Approximate values: calculated results with some random noise added.

For the Pd–vacancy pair moving on the Mo sublattice in bcc molybdenum (Im-3m, No. 229), approximate r²SCAN gives the solute-vacancy binding energy (positive if they attract) as 0.54 eV.
Estimated solute-vacancy binding energy (positive if they attract) for vanadium migration by the vacancy mechanism in Mo (Im-3m, bcc, on Mo's site, paired with a vacancy of Mo) (approximate r²SCAN): -0.03 eV.
For the Co–vacancy pair moving on the Au sublattice in fcc gold (Fm-3m, No. 225), we find the approximate r²SCAN solute-vacancy binding energy (positive if they attract) to be 0.0 eV.
As for Ta migration by the vacancy mechanism in Nb (Im-3m, bcc, on Nb's site, paired with a vacancy of Nb), the solute-vacancy binding energy (positive if they attract) with approximate r²SCAN comes out at 0.0 eV.
For the solute-vacancy binding energy (positive if they attract) of Re migration by the vacancy mechanism in Ag (Fm-3m, fcc, on Ag's site, paired with a vacancy of Ag) (remark: The lowest form has the vacancy as far from the guest as the definition allows, so they may repel, and be kept together only by the definition), approximate r²SCAN yields 0.06 eV.
The predicted solute-vacancy binding energy (positive if they attract) for the Cr–vacancy pair moving on the Cu sublattice in fcc copper (Fm-3m, No. 225), using approximate r²SCAN, is about 0.0 eV.
